# Neural-network predictions for known or invented materials (not calculations)

compound & space group & system & method & remark & result \\
\hline
RuTiO$_4$ & I4$_1$md, #109 & - & ML-HSE06 hybrid DFT & - & optical permittivity ε$_{opt}$ 8.3 \\
LaCeO$_2$Cl$_2$ & R-3, #148 & (10-14) face & an ML model of the study of adsorption in HSE06+D4 (starting from r²SCAN's structures) & - & ΔE$_{ads}$(OH) at the HSE06-D4 level -0.58 eV \\
lead(111)/Sr-terminated strontium zirconate (101) & - & - & ML-r²SCAN+rVV10 with HSE06 band edges & - & E$_c$ − E$_F$ at the interface 2.16 eV \\
tetragonal niobium phosphide (001) on fluorite calcium fluoride (111) & - & - & ML-r²SCAN+rVV10 & this method failed a lab check & interface separation energy 0.88 J/m² \\
a-La$_{0.8}$Ba$_{0.2}$O$_{0.85}$N$_{0.37}$ gate dielectric on gallium nitride & - & - & ML-r²SCAN with hybrid band edges & a learned potential made the glass; this method failed a lab check & conduction-band offset ΔE$_c$ (La$_{0.8}$Ba$_{0.2}$O$_{0.85}$N$_{0.37}$ minus GaN) 0.31 eV \\
1L zirconium trisulfide contacted by hafnium ditelluride & - & - & ML-r²SCAN+rVV10 with HSE06 band edges & this method failed a lab check & E$_c$ − E$_F$ at the interface 0.27 eV \\
amorphous Ge12Hf54P34 & - & - & ML-r²SCAN with HSE06's shift & a learned potential made the glass; this method failed a lab check & predicted Tauc optical gap 2.87 eV \\
Zr$_6$Ag$_2$SnBi$_3$ & P2$_1$/m, #11 & - & ML-r2SCAN meta-GGA & - & G 43.9 GPa \\
GaPtB & Fdd2, #43 & - & ML-r²SCAN+rVV10 & - & K$_0$ 177 GPa \\
a-HfO$_2$ with a MgY metal gate & - & - & ML-r2SCAN meta-GGA & a learned potential made the glass; this method failed a lab check & effective metal work function 3.26 eV \\
Ti$_5$MoC$_5$ & C2/m, #12 & (010) face & ML-r2SCAN meta-GGA & - & energy of fluorine adsorption with the regularized-restored SCAN (r²SCAN) functional -2.05 eV \\
cadmium monosulfide (CdS) & F-43m, #216 & neutral S vacancy (V$_{\mathrm{S}}$), S-rich & ML-r2SCAN meta-GGA & - & formation enthalpy 3.01 eV \\